A fitted model's guesses for possibly hypothetical materials

Calculations on AlGeLiSe4 (I-4) with ML-HSE06+D3 yield a theoretical density of 4.23 g cm⁻³.
Calculations on Nb2Re3Ta (Cmmm) with ML-r2SCAN meta-GGA yield a theoretical density of 16.0 g cm⁻³.